compound  space group  system  theory  result
AsB$_{3}$O$_{6}$(20$\bar{1}$) surface  C2  -  an ML model of the study of adsorption in HSE06 (starting from r²SCAN's structures)  adsorption energy E$_{ads}$ of OH calculated with the HSE06 hybrid functional 1.94 eV
PrNiSb2  P4/nmm  (113) surface  ML-RPBE  RPBE adsorption energy of N 0.25 eV
MgGa5  P6/mmm  (20-21) surface  ML-RPBE  RPBE-calculated adsorption energy E$_{ads}$ for COOH -0.34 eV
GaSi$_{2}$Sb(211) surface  P$\bar{4}$2$_{1}$m  -  an ML model of the study of adsorption in HSE06+D4 (starting from r²SCAN's structures)  H adsorption energy (HSE06+D4) -0.66 eV
Ti$_{2}$Os$_{3}$Al(0001) surface  R$\bar{3}$m  -  ML-RPBE  RPBE adsorption energy of H -0.50 eV
Ti$_{2}$InN MAX phase(0001) surface  -  -  ML-DFT (r2SCAN)  E$_{ads}$(S) from r2SCAN -3.88 eV
HfSc$_{7}$Si(101) surface  P4/mmm  -  ML-RPBE  RPBE-calculated adsorption energy E$_{ads}$ for OH -2.48 eV
Ag$_{6}$S(0001) surface  P$\bar{3}$1c  -  ML-RPBE  RPBE adsorption energy of N 2.25 eV